formula & space group & case & method & remark & result \\
\hline
amorphous HfO2–HfSc interface, with 2 O/nm² at the interface & - & - & ML-DFT-r2SCAN & a learned potential made the glass; this method failed a lab check & gate electrode EWF 3.41 eV \\
Ca2IrPtZn6 & Fm-3m & - & ML-DFT-r2SCAN & - & predicted electronic band gap 0.00 eV \\
junction between Ge and AlxGa1−xAs (x = 0.1875) on ZnSe(001) & - & - & ML-HSE06 + SOC & this method failed a lab check & conduction band offset (second layer relative to the first layer) 0.11 eV \\
silver indium oxide (AgInO2) & R-3m & neutral vacant O site (Va(O)), at the O-rich extreme & ML-DFT-r2SCAN & - & E_f 3.54 eV \\
amorphous Si57Fe34Sr9 oxynitride with 40% N & - & - & ML-DFT-r2SCAN & a learned potential made the glass & static relative permittivity 9.5 \\
LaSi on diamond(001) & - & - & ML-r2SCAN with HSE06 band edges & this method failed a lab check & E_c − E_F at the interface 4.21 eV \\
La2Zn4InSb3 & P-4m2 & - & ML-DFT-r2SCAN & - & ΔE_f -0.55 eV/atom \\
ZrC(100)–ML HfS2 interface & - & - & ML-r2SCAN+rVV10 & - & rigid work of separation 0.76 J/m^2 \\